Estimated by a model fitted to DFT

{"formula": "m-HfO2", "case": "titanium atom occupying a hafnium lattice site complexed with the copper interstitial (Ti_{Hf}–Cu_{i})", "xc": "surrogate HSE06", "remark": "shallow levels aren't counted", "(2-/3-) charge transition level below the CBM [eV]": 0.03}